Machine-learning estimates, not calculations

compound; method; remark; result
Zr(10-10) on a CoPt(100) substrate; surrogate r2SCAN+rVV10; -; interface separation energy 5.12 J/m²
SrAg5(10-10) on a BeO2H2(001) substrate; surrogate r2SCAN+rVV10; this method failed a lab check: work of separation; interface separation energy 0.77 J/m²
Im-3m Nb(100) on I41/amd ScVO4(101); surrogate r2SCAN+rVV10; this method failed a lab check: work of separation; interface separation energy 2.37 J/m²
TaN(11-20) [P-6m2] on a RuB2(100) substrate; surrogate r2SCAN+rVV10; -; interface separation energy 3.46 J/m²
Zn(0001) on a ZrO2(110) (polar orthorhombic hafnia type) substrate; surrogate r2SCAN+rVV10; this method failed a lab check: a work of adhesion's change between two substrates; work of interfacial separation per unit area 0.96 J/m²
TlInSe2(110) on a RbTbSe2(10-11) substrate; surrogate r2SCAN+rVV10; -; interface separation energy 0.38 J/m²
Fm-3m ScSe(100) on P63mc GaN(11-20); surrogate r2SCAN+rVV10; this method failed a lab check: work of separation; interface separation energy 1.98 J/m²
I4/mmm WSi2(001) on Ccce AuSn4(001); surrogate r2SCAN+rVV10; -; interface separation energy 1.54 J/m²
P-6m2 NbN(10-10) on Pnma PdSi(011); surrogate r2SCAN+rVV10; -; interface separation energy 1.57 J/m²
NbSi2(0001) on an orthorhombic SrZrO3(010) substrate; surrogate r2SCAN+rVV10; this method failed a lab check: work of separation; interface separation energy 1.73 J/m²
Mg(10-10) on a Li2CeN2(0001) substrate; surrogate r2SCAN+rVV10; this method failed a lab check: work of separation; interface separation energy 0.5 J/m²
Im-3m Fe(110) on Cmce KO(111); surrogate r2SCAN+rVV10; this method failed a lab check: work of separation; interface separation energy 0.52 J/m²
I4/mmm Gd2BiO2(001) on P63/mmc Ti2AlC(0001); surrogate r2SCAN+rVV10; -; interface separation energy 3.43 J/m²
Zr(0001) on an InVO4(010) substrate; surrogate r2SCAN+rVV10; this method failed a lab check: work of separation; interface separation energy 4.13 J/m²
YbIn(110) on a Ti5Si3(10-11) substrate; surrogate r2SCAN+rVV10; -; interface separation energy 2.36 J/m²
TiSb2(112) on a SrMnO3(111) substrate; surrogate r2SCAN+rVV10; this method failed a lab check: work of separation; interface separation energy 2.45 J/m²
Nb3Si2(110) on a ZrGe(001) substrate; surrogate r2SCAN+rVV10; -; interface separation energy 3.18 J/m²
Pnma BaBr2(001) on C2/c Ta2O5(100); surrogate r2SCAN+rVV10; -; interface separation energy 0.56 J/m²
I-4 Ni3P(110) on P4/nmm LaCuOSe(100); surrogate r2SCAN+rVV10; this method failed a lab check: work of separation; interface separation energy 1.16 J/m²
Ca(001) on a zircon-structured HfSiO4(101) substrate; surrogate r2SCAN+rVV10; this method failed a lab check: a work of adhesion's change between two substrates; work of interfacial separation per unit area 1.62 J/m²
LaRhO3(001) on a KPrO2(10-14) substrate; surrogate r2SCAN+rVV10; -; interface separation energy 1.3 J/m²
NbTe2(20-1) on a monoclinic MoO2(10-1) substrate; surrogate r2SCAN+rVV10; -; interface separation energy 0.36 J/m²
ZrS2(0001) on a Cs2PtCl6(111) substrate; surrogate r2SCAN+rVV10; -; interface separation energy 0.22 J/m²
TbAs(100) on a MgAu(111) substrate; surrogate r2SCAN+rVV10; -; interface separation energy 1.3 J/m²
4H SiC(10-10) on a Ba3Nb2O8(0001) substrate; surrogate r2SCAN+rVV10; -; interface separation energy 1.08 J/m²
FeAl3Si2(100) on an YNiSb(110) substrate; surrogate r2SCAN+rVV10; this method failed a lab check: work of separation; interface separation energy 2.2 J/m²
CuAu(101) on a β-YF3-structured YF3(010) substrate; surrogate r2SCAN+rVV10; this method failed a lab check: a work of adhesion's change between two substrates; work of interfacial separation per unit area 0.38 J/m²
RbAu(110) on a B(11-20) substrate; surrogate r2SCAN+rVV10; -; interface separation energy 1.32 J/m²
fcc Co(111) on a LaGa2(10-12) substrate; surrogate r2SCAN+rVV10; -; interface separation energy 2.66 J/m²
Mo2GaC(0001) on a Ti3Al(0001) substrate; surrogate r2SCAN+rVV10; -; interface separation energy 4.94 J/m²
GaAs(100) on a Ca2AsI(10-14) substrate; surrogate r2SCAN+rVV10; -; interface separation energy 0.71 J/m²
fcc Co(110) on a TmTl(110) substrate; surrogate r2SCAN+rVV10; -; interface separation energy 3.1 J/m²